# A fitted model's guesses for known or invented materials

compound & space group & system & functional & VBM depth below vacuum [eV] \\
\hline
trigonal PbCd$_2$PoTe$_2$ & P3m1 & (11$\bar{2}$0) facet & ML-r2SCAN+rVV10 & 5.1 \\
monoclinic Sr$_3$IrO$_6$ & P2$_1$/c & (111) facet & ML-r²SCAN & 4.7 \\
triclinic Mg$_3$WN$_4$ & P$\bar{1}$ & (1$\bar{1}$0) facet & ML-r²SCAN & 4.6 \\
Cu2HgSiSe4 & Pmn21 & (110) surface & ML-r2SCAN+rVV10 & 5.0 \\
Ba3NiO4 & C2/m & (31-1) surface & ML-r²SCAN & 2.7 \\
NiLi2Cl4 & Fmmm & (010) surface & ML-r2SCAN+rVV10 & 7.1 \\
orthorhombic ordered InP$_{0.25}$As$_{0.75}$ & Pmn2$_1$ & (230) facet & ML-r2SCAN+rVV10 & 5.1 \\
TiSi8N12 & P21/m & (001) surface & ML-r²SCAN & 6.0 \\
tetragonal PdSn$_2$O$_6$ & P4$_2$/mnm & (100) facet & ML-r²SCAN & 7.6 \\
cubic Rb$_6$BaI$_8$ & Fm$\bar{3}$m & (213) facet & ML-r2SCAN+D4 & 5.6 \\
Cs2SrSnO4 & I-4 & (100) surface & ML-r²SCAN & 4.4 \\
monoclinic Tl$_3$La$_2$BiS$_6$ & C2/m & (131) facet & ML-r2SCAN+rVV10 & 4.7 \\
Ba3Ni2PtO9 & Pnma & (210) surface & ML-r2SCAN+U+rVV10 & 5.1 \\
Fr4PuO5 & I4 & (001) surface & ML-r2SCAN+D4 & 2.2 \\
Ba2SnO4 & P3 & (11-21) surface & ML-r²SCAN & 4.5 \\
monoclinic NaLaBr$_4$ & P2/c & (011) facet & ML-r²SCAN & 7.4 \\
Zn2PdO4 & P21/m & (001) surface & ML-r²SCAN & 6.1 \\
triclinic K$_2$PbS$_3$ & P$\bar{1}$ & (101) facet & ML-r²SCAN & 5.1 \\
monoclinic Si$_2$O$_3$Cl$_2$ & C2/m & (001) facet & ML-r2SCAN+rVV10 & 8.1 \\
Li3PO4 & Pnma & (101) surface & ML-r²SCAN & 6.0 \\
orthorhombic ordered CdSe$_{0.75}$S$_{0.25}$ & Pmm2 & (010) facet & ML-r2SCAN+rVV10 & 6.0 \\
orthorhombic Sb$_5$Se$_6$S$_2$ & Pbam & (010) facet & ML-r2SCAN+rVV10 & 5.4 \\
tetragonal ZnIn$_2$S$_4$ & I$\bar{4}$2m & (101) facet & ML-PBEsol & 6.4 \\
monoclinic Na$_3$Ca$_2$MoO$_6$ & C2/m & (111) facet & ML-r²SCAN & 2.3 \\
cubic Li$_8$O(SO$_4$)$_3$ & Fm$\bar{3}$c & (100) facet & ML-r²SCAN & 6.4 \\
trigonal YGeTe$_3$ & P$\bar{3}$1c & (10$\bar{1}$2) facet & ML-r²SCAN & 5.4 \\
trigonal Mn$_{13}$Si$_2$Cl$_{24}$ & P$\bar{3}$ & (0001) facet & ML-r2SCAN+U+rVV10 & 5.5 \\
triclinic Ag$_8$Al$_6$FeCrF$_{32}$ & P$\bar{1}$ & (011) facet & ML-r²SCAN & 6.4 \\
LuTiO3I & C2/m & (201) surface & ML-r²SCAN & 6.4 \\
monoclinic MgBr$_2$·2H$_2$O & C2/m & (100) facet & ML-r2SCAN+rVV10 & 7.0 \\
monoclinic PbMo$_3$O$_{10}$ & P2$_1$/c & (100) facet & ML-r2SCAN+U & 7.3 \\
KAgBi2S4 & R-3m & (01-18) surface & ML-r2SCAN+rVV10 & 4.6 \\